# Approximate values from a learned model for known or invented materials

K3AgMo2O8 (space group P-3m1, trigonal); ML-r2SCAN meta-GGA; predicted lowest direct bandgap: 3.8 eV